Y2Sc7MnTe3Se6 [R3] (at 300 K) was studied in ML-DFT-r2SCAN, where its tunnelling percent of conductivity equals 7.8.